Approximate values: calculated results with some random noise added.

Q: What is the approximate HSE06 + spin-orbit coupling conduction band lineup (In<sub>0.3125</sub>Al<sub>0.6875</sub>As<sub>0.875</sub>Sb<sub>0.125</sub> measured from In<sub>0.875</sub>Al<sub>0.125</sub>As) for the interface of Al<sub>0.125</sub>In<sub>0.875</sub>As with In<sub>0.3125</sub>Al<sub>0.6875</sub>As<sub>0.875</sub>Sb<sub>0.125</sub>, pseudomorphic on InP(001)? A: 0.66 eV.
For the conduction band lineup (InAs measured from In<sub>0.375</sub>Ga<sub>0.625</sub>As<sub>0.5625</sub>Sb<sub>0.4375</sub>) for the interface of In<sub>0.375</sub>Ga<sub>0.625</sub>As<sub>0.5625</sub>Sb<sub>0.4375</sub> with InAs, pseudomorphic on InAs(001), the approximate HSE06 + spin-orbit coupling value is -0.48 eV.
For the interface of Cd<sub>0.375</sub>Hg<sub>0.625</sub>Te with Mg<sub>0.6875</sub>Hg<sub>0.3125</sub>Te, pseudomorphic on Hg<sub>0.25</sub>Cd<sub>0.75</sub>Te(001), approximate HSE06 + spin-orbit coupling gives the conduction band lineup (Hg<sub>0.3125</sub>Mg<sub>0.6875</sub>Te measured from Hg<sub>0.625</sub>Cd<sub>0.375</sub>Te) as 0.89 eV.
This section concerns the interface of AlP<sub>0.625</sub>As<sub>0.375</sub> with GaP<sub>0.4375</sub>As<sub>0.5625</sub>, pseudomorphic on GaAs(001), whose conduction band lineup (GaAs<sub>0.5625</sub>P<sub>0.4375</sub> measured from AlAs<sub>0.375</sub>P<sub>0.625</sub>) in approximate HSE06 + spin-orbit coupling is 0.4 eV.
With approximate dielectric-dependent hybrid + spin-orbit coupling, the conduction band lineup (K<sub>0.5</sub>Na<sub>0.5</sub>TaO<sub>3</sub> measured from K<sub>0.5</sub>Na<sub>0.5</sub>Nb<sub>0.25</sub>Sb<sub>0.75</sub>O<sub>3</sub>) for K0.5Na0.5Nb0.25Sb0.75O3/K0.5Na0.5TaO3 on K0.5Na0.5Nb0.25Sb0.75O3(001) (remark: this method failed a lab check: barrier for electrons) is about 0.16 eV.
What does approximate HSE06 + spin-orbit coupling give for the conduction band lineup (CdS<sub>0.6875</sub>Se<sub>0.3125</sub> measured from InAs<sub>0.6875</sub>P<sub>0.3125</sub>) of the interface of InP<sub>0.3125</sub>As<sub>0.6875</sub> with CdSe<sub>0.3125</sub>S<sub>0.6875</sub>, pseudomorphic on InP(110) (remark: this method failed a lab check: barrier for electrons)? -0.1 eV.
What does approximate HSE06 + spin-orbit coupling give for the conduction band lineup (InP measured from Hg<sub>0.125</sub>Cd<sub>0.3125</sub>Mg<sub>0.5625</sub>S<sub>0.75</sub>Te<sub>0.25</sub>) of the interface of Hg<sub>0.125</sub>Cd<sub>0.3125</sub>Mg<sub>0.5625</sub>S<sub>0.75</sub>Te<sub>0.25</sub> with InP, pseudomorphic on InP(110) (remark: this method failed a lab check: barrier for electrons)? -0.1 eV.
Approximate HSE06 + spin-orbit coupling conduction band lineup (In<sub>0.5</sub>Al<sub>0.5</sub>As measured from GaAs<sub>0.3125</sub>Sb<sub>0.6875</sub>) for the interface of GaSb<sub>0.6875</sub>As<sub>0.3125</sub> with Al<sub>0.5</sub>In<sub>0.5</sub>As, pseudomorphic on InP(001): -0.04 eV.
In this work, the conduction band lineup (Al<sub>0.0625</sub>Ga<sub>0.9375</sub>N measured from In<sub>0.125</sub>Al<sub>0.875</sub>N) for the interface of Al<sub>0.875</sub>In<sub>0.125</sub>N with Ga<sub>0.9375</sub>Al<sub>0.0625</sub>N, pseudomorphic on GaN(0001) at the approximate HSE06 + spin-orbit coupling level is about -0.56 eV.
